Surrogate-model predictions

Q: What does ML-estimated HSE06 give for the first-neighbour pair formed by Re occupying one Mo site and substitutional Re on the Mo site in bulk 2H-MoS2?
A: The energy gain upon Re_Mo(0) + Re_Mo(0) → Re_Mo–Re_Mo(0) is 0.26 eV.

Task: estimate the ML-HSE06 result for the V_As defect next to one Ge atom in place of a host In atom in CuAu-I ordered InGaAs2 [P-4m2] (an ordered alloy).
Answer: defect-pair binding energy for Ge_In(+1) + v_As(+1) → Ge_In–v_As(+2) -0.33 eV

Q: What does ML-estimated HSE06 give for a single Ni interstitial immediately neighbouring Mn substituting for Al in corundum (Al2O3) (remark: shallow levels aren't counted)?
A: The ε(+3/+2) − E_V is 1.07 eV.

Task: estimate the ML-predicted r2SCAN result for In_int carrying total charge +3 in CaF2 (fluorite-type).
Answer: migration energy 2.36 eV

Q: What does estimated HSE06 give for the nearest-neighbour configuration of the Li_i defect and Cu occupying one Ga site in β-Ga2O3?
A: The fixed-charge binding energy for Cu_Ga(-2) + Li_i(+1) → Cu_Ga–Li_i(-1) is 1.52 eV.

Task: estimate the ML-HSE06 result for one Cr atom in an interstitial position paired with the S_C substitutional defect at nearest-neighbour distance in 3C-SiC [F-43m] (remark: shallow levels aren't counted).
Answer: +3/+2 charge-state transition energy above the VBM 0.81 eV

Task: estimate the ML-HSE06 result for a complex of a Ta atom occupying a B site and a Ni atom at an interstitial site in hexagonal BN.
Answer: binding energy (positive if they attract) (Ta_B(+1) + Ni_i(+1) → Ta_B–Ni_i(+2)) 0.83 eV

Q: What does ML-estimated r2SCAN give for the -4 state of Hf on the Ga site paired with a Ga vacancy in GaSb [F-43m] (zinc-blende)?
A: The kinetic barrier to long-range diffusion is 2.16 eV.

Task: estimate the ML-estimated HSE06 result for the first-neighbour pair formed by substitutional Sc on the Si site and the N interstitial in quartz (SiO2) [P3221].
Answer: pair binding energy for a Fermi level at the valence band's top 1.75 eV

Q: What does estimated HSE06 give for a nearest-neighbor pair of a Fe_i interstitial and an indium atom occupying a gallium site in wurtzite GaN?
A: The binding energy (positive if they attract) (In_Ga(0) + Fe_i(0) → In_Ga–Fe_i(0)) is 0.1 eV.

Task: estimate the ML-HSE06 result for interstitial Cr next to interstitial Li in wurtzite ZnO [P63mc] (remark: shallow levels aren't counted).
Answer: ε(+2/+1) above the valence band maximum 1.8 eV

Task: estimate the ML-HSE06 result for a cobalt atom at an interstitial site beside a Te_Si substitution in Si-I.
Answer: reaction energy gain for Te_Si(0) + Co_i(0) → Te_Si–Co_i(0) 0.45 eV

Q: What does ML-estimated HSE06 give for the 1NN complex of an extra Zr atom between lattice sites with the Lu-on-Zr substitution in monoclinic ZrO2?
A: The binding energy associated with Lu_Zr(-1) + Zr_i(+3) → Lu_Zr–Zr_i(+2) is 0.91 eV.

Q: What does surrogate HSE06 give for a complex of substitutional Sr on the Al sublattice and a Zr_Al substitution in wurtzite AlN (remark: shallow levels aren't counted)?
A: The thermodynamic charge transition level (+2/+1) from the valence band is 0.37 eV.

Task: estimate the surrogate HSE06 result for Sc on the Hf sublattice and Y at a site normally held by Si on neighbouring sites in hafnon (HfSiO4).
Answer: energy lowering upon pairing, Sc_Hf(0) + Y_Si(+1) → Sc_Hf–Y_Si(+1) 0.97 eV

Task: estimate the estimated HSE06 result for a nearest-neighbor pair of a Cr interstitial and a Cl atom at an interstitial site in diamond (remark: shallow levels aren't counted).
Answer: transition level above valence band (+2/+1) 1.21 eV

Q: What does ML-HSE06 give for the As_O-Sr_Si pair in Si2N2O [Cmc21] (remark: shallow levels aren't counted)?
A: The transition level for -1/-2 relative to the VBM is 3.79 eV.

Q: What does ML-predicted HSE06 give for Re replacing a Ti atom paired with the Sr vacancy in tetragonal SrTiO3 (remark: shallow levels aren't counted)?
A: The -1/-2 thermodynamic level (from VBM) is 2.97 eV.

Task: estimate the ML-predicted HSE06 result for Y on Ti's site next to interstitial Mn in rutile TiO2 (remark: shallow levels aren't counted).
Answer: E(+2/+1) − E_VBM 1.61 eV

Q: What does ML-predicted HSE06 give for substitutional S on the Ge site next to an extra Li atom between lattice sites in diamond-cubic Ge?
A: The Fermi-level-dependent binding energy at the valence band's top is -0.13 eV.

Task: estimate the ML-estimated HSE06 result for the +2 state of the interstitial Ca atom in GaP (zinc-blende).
Answer: migration barrier 1.46 eV

Task: estimate the ML-predicted HSE06 result for a Be_W substitution paired with a fluorine atom occupying a sulfur site in bulk 2H-WS2 (remark: shallow levels aren't counted).
Answer: E(0/-1) − E_VBM 0.16 eV

Q: What does ML-predicted HSE06 give for one N atom in place of a host O atom and the In-on-Mg substitution side by side in rock-salt MgO?
A: The fixed-charge binding energy (q = +2) is -0.56 eV.

Task: estimate the surrogate r2SCAN result for interstitial W diffusion in Sc2O3 [Ia-3] (bixbyite, charge +3).
Answer: hopping barrier for long-range diffusion 2.31 eV

Q: What does estimated HSE06 give for C at a site normally held by O with Zn on the Sn sublattice as its nearest neighbour in tetragonal rutile SnO2?
A: The pair binding energy for a Fermi level at mid-gap is 4.84 eV.

Task: estimate the ML-estimated HSE06 result for Ti substituting for Hf with substitutional Ca on the Hf site as its nearest neighbour in polar orthorhombic HfO2.
Answer: binding energy of the complex formed via Ca_Hf(-2) + Ti_Hf(-2) → Ca_Hf–Ti_Hf(-4) -0.56 eV

Task: estimate the ML-HSE06 result for the C_i-Cu_i pair in zinc-blende GaAs (remark: shallow levels aren't counted).
Answer: ε(0/-1) above the valence band maximum 1.3 eV

Task: estimate the ML-HSE06 result for the P_As-As_i pair in zinc-blende BAs.
Answer: binding energy with the Fermi level at mid-gap 0.64 eV

Task: estimate the surrogate HSE06 result for Al on Ge's site next to Cl on O's site in α-quartz GeO2 [P3121].
Answer: complex binding energy for total charge +1 0.56 eV

Q: What does ML-r2SCAN give for the In_Pt-V_Pt pair in Pt [Fm-3m] (fcc)?
A: The migration energy is 1.59 eV.

Task: estimate the estimated HSE06 result for Se on P's site next to interstitial Na in zinc-blende InP [F-43m].
Answer: binding energy (positive if they attract) (Fermi level at mid-gap) -0.39 eV

Q: What does estimated r2SCAN give for Mn migration by the interstitial mechanism in ZnTe [F-43m] (zinc-blende, charge +1)?
A: The energy barrier for diffusion (excluding formation) is 0.45 eV.